Values estimated by a neural network for possibly hypothetical materials

When BaCaGeS2O2 (Cm) is calculated with ML-r²SCAN, the conduction-band effective mass is 0.5 mₑ.

We ran ML-r²SCAN+rVV10 on a-In0.52Al0.24Hf0.12Sn0.12O1.62 (remark: a learned potential made the glass) and found that its mass density (ρ) is 6.5 g/cc.

When amorphous aluminum hafnium silicon oxynitride (Al0.43Hf0.34Si0.23O0.714N0.714) is calculated with ML-r²SCAN+rVV10 (remark: a learned potential made the glass), the modulus of elasticity is 171 GPa.

We ran an ML model of an optimally tuned hybrid on LiYSiO4 (C2) and found that its estimated energy band gap is 8.2 eV.

When Hf3NbFe2 (Fd-3m) is calculated with ML-r²SCAN, the room-temperature resistivity is 101 μΩ·cm.

We ran ML-r²SCAN on BeTiN2 (P3m1) and found that its ε_elec from r2SCAN is 10.

When O migration by the vacancy mechanism in Nb4Ga2Si4O21 (P2221) (charge: -2, path: the easiest) is calculated with ML-r²SCAN on a learned potential's paths, the barrier height for migration is 1.1 eV.

We ran ML-r²SCAN+rVV10 on amorphous Cu48Ba31Sr21 oxide (remark: a learned potential made the glass) and found that its ΔEf is -2.1 eV per atom.

When the beta-CaCr2O4(100) surface is calculated with ML-r²SCAN, the IP is 2.6 eV.

When tetragonal Zr3GeO8(001) contacted by trigonal PtSe2(0001) is calculated with ML-r²SCAN+rVV10 with HSE06 band edges (remark: this method failed a lab check), the Ec − EF at the interface is 2.0 eV.

We ran ML-r²SCAN on amorphous SiO2/HfO2 with an oxide layer of 75% Sc and 25% Li (remark: a learned potential made the glass; this method failed a lab check; the HfO2 is largely crystalline) and found that its threshold voltage shift ΔVth is -0.41 V.

When Ca2CoNbO6 (P21/c) is calculated with ML-r²SCAN, the shear modulus is 107 GPa.